Properties predicted by machine learning (not first-principles results).

According to ML-DFT-r2SCAN, triclinic BeMgN4SiZr (P-1, triclinic) has a static k value of 19.
At the ML-r2SCAN and r2SCAN+rVV10 level, monoclinic HgMg2S3 (Cc, monoclinic) shows a static k value of 9.